Estimates, from a fitted model

Each compound, then its ML-estimated electron effective mass [m₀]
SnPb3I2Cl12 | 1.3
KHgP | 0.079
InAg3S3 | 0.23
Na2PtCl6 | 1.0
Si9Te11 | 0.49
BAs0.3Sb0.7 | 0.36
Al0.84Ga0.16N | 0.34
Al4Cd3O9 | 0.38